Machine-learning estimates for possibly hypothetical materials (not simulated directly).

When Ir$_4$Mg$_3$Sc in P4/mmm is calculated with ML-r²SCAN, the Drude plasma energy ħΩ_p is 6.8 eV.
When Al$_9$La$_{11}$Zn$_4$ in Cmmm is calculated with ML-r²SCAN, the Drude plasma energy ħΩ_p is 2.2 eV.
We ran ML-r²SCAN on AgCa$_4$Ir$_3$Mg$_3$Sn$_8$Zn in P$\bar{4}$m2 and found that its Drude plasma energy ħΩ_p is 4.1 eV.
When CrGe$_3$Ir$_{21}$Rh in P6$_3$/m is calculated with ML-r²SCAN, the Drude plasma energy ħΩ_p is 3.5 eV.
When Cr4AlTeC2 in P63/mmc is calculated with ML-r²SCAN, the Drude plasma energy ħΩ_p is 2.1 eV.
When AuMn$_4$Pd$_3$Sr$_2$ in P$\bar{4}$m2 is calculated with ML-r²SCAN, the Drude plasma energy ħΩ_p is 2.7 eV.
We ran ML-r²SCAN on Y2Ti3Si4 in Pnma and found that its Drude plasma energy ħΩ_p is 1.7 eV.
We ran ML-r²SCAN on CaHoSc4Ge5Pt5O4 in Cmmm and found that its Drude plasma energy ħΩ_p is 3.1 eV.
We ran ML-r²SCAN on PdRh$_8$ in R$\bar{3}$ and found that its Drude plasma energy ħΩ_p is 7.1 eV.
When LaY2Rh2Ga7 in R-3m is calculated with ML-r²SCAN, the Drude plasma energy ħΩ_p is 3.6 eV.
When Sr2Hf2AlZnPt4 in I-4m2 is calculated with ML-r²SCAN, the Drude plasma energy ħΩ_p is 3.0 eV.
When Pd$_5$Ti$_6$ in P6$_3$/mmc is calculated with ML-r²SCAN, the Drude plasma energy ħΩ_p is 2.2 eV.
We ran ML-r²SCAN on GeNi$_4$Y in Cmmm and found that its Drude plasma energy ħΩ_p is 4.4 eV.
We ran ML-r²SCAN on NbNiTi$_{37}$ in Fd$\bar{3}$m and found that its Drude plasma energy ħΩ_p is 1.9 eV.
When CaGe$_3$Zr$_5$ in P6$_3$/mcm is calculated with ML-r²SCAN, the Drude plasma energy ħΩ_p is 2.9 eV.
We ran ML-r²SCAN on Au$_9$Ge$_{20}$Pt$_3$ in P6$_3$mc and found that its Drude plasma energy ħΩ_p is 2.7 eV.
When CuLa$_2$PtSi$_4$ in Amm2 is calculated with ML-r²SCAN, the Drude plasma energy ħΩ_p is 3.6 eV.
We ran ML-r²SCAN on Al$_{44}$Ni$_{14}$Rh$_3$Zr$_2$ in P6$_3$/mmc and found that its Drude plasma energy ħΩ_p is 2.8 eV.
We ran ML-r²SCAN on InSn2 in C2/m and found that its Drude plasma energy ħΩ_p is 9.0 eV.
We ran ML-r²SCAN on GaIrTa in P$\bar{6}$2m and found that its Drude plasma energy ħΩ_p is 3.0 eV.
We ran ML-r²SCAN on Ga$_2$Nb$_2$Ta in P4/mbm and found that its Drude plasma energy ħΩ_p is 3.8 eV.
When Ag$_4$Ga in Fdd2 is calculated with ML-r²SCAN, the Drude plasma energy ħΩ_p is 6.1 eV.
We ran ML-r²SCAN on Pt6ZrBi2 in C2/m and found that its Drude plasma energy ħΩ_p is 3.4 eV.
We ran ML-r²SCAN on Hf$_2$Pd$_5$Rh$_5$Y$_{12}$ in Pmn2$_1$ and found that its Drude plasma energy ħΩ_p is 2.0 eV.
When RhSiSn$_3$Y in I4mm is calculated with ML-r²SCAN, the r2SCAN plasma frequency is 3.6 eV.
We ran ML-r2SCAN+rVV10 on Ag$_3$SnTe$_6$Y$_4$ in I4/mmm and found that its Drude plasma energy ħΩ_p is 3.0 eV.
We ran ML-r²SCAN on Cu$_6$La$_2$Y in P6/mmm and found that its Drude plasma energy ħΩ_p is 4.6 eV.
When TmIr2 in Fd-3m is calculated with ML-r²SCAN, the Drude plasma energy ħΩ_p is 2.7 eV.
We ran ML-r²SCAN on Ti$_{2}$CrIr in P4/mmm, no. 123 and found that its Drude plasma energy ħΩ_p is 4.2 eV.
When Bi$_2$In$_2$O$_7$ in Fd$\bar{3}$m is calculated with ML-r²SCAN, the Drude plasma energy ħΩ_p is 1.5 eV.
We ran ML-r²SCAN on HfSc$_3$Zr$_4$ in Pmm2 and found that its Drude plasma energy ħΩ_p is 2.9 eV.
We ran ML-r2SCAN+rVV10 on La$_4$RhSe$_3$ in Cmmm and found that its Drude plasma energy ħΩ_p is 2.4 eV.